Estimated by a model fitted to DFT

Mo2GaC(0001)/LiI(100) junction; surrogate r²SCAN+rVV10 (remark: this method failed a lab check: work of separation); work per unit area to separate the interface into two free surfaces 1 J/m²
Fm-3m Cu(100) on I-43d Y2C3(100); surrogate r²SCAN+rVV10; work per unit area to separate the interface into two free surfaces 2.1 J/m²
Im-3m V(110) on I4/mcm Cr5B3(001); surrogate r²SCAN+rVV10; work per unit area to separate the interface into two free surfaces 5.9 J/m²
Pt(001)/rock salt-type ZrC(110) interface; surrogate r²SCAN+rVV10 (remark: this method has passed no lab check, and failed one on pairs that react); reversible work per unit area to separate the interface into two free surfaces 4.9 J/m²
Tl(0001)/Al2O3(11−20) (corundum type) interface; surrogate r²SCAN+rVV10 (remark: this method failed a lab check: a work of adhesion's change between two substrates); reversible work per unit area to separate the interface into two free surfaces 0.5 J/m²
Fm-3m Co2FeGa(100) on I-4 Cu2ZnSnSe4(100); surrogate r²SCAN+rVV10 (remark: this method failed a lab check: work of separation); work per unit area to separate the interface into two free surfaces 2.4 J/m²
Zr5Si3(10-10)/RuSb2(110) junction; surrogate r²SCAN+rVV10 (remark: this method failed a lab check: work of separation); work per unit area to separate the interface into two free surfaces 2.7 J/m²
Ta3Al2C(100)/MgPd(100) junction; surrogate r²SCAN+rVV10; work per unit area to separate the interface into two free surfaces 4.4 J/m²